Estimates for ideal, clean interfaces

{"compound": "film of monoclinic BiVO4 (010) on WSe2 (0001)", "method": "ML-r2SCAN+rVV10", "work of separation [J/m²]": 0.32}